# Surrogate-model predictions for real and hypothetical materials

## a-Ta2O5–P2O5 (65 mol% Ta2O5, 35 mol% P2O5)
ML-DFT (r2SCAN) results
remark: a learned potential made the glass
dielectric constant κ (static): 12.8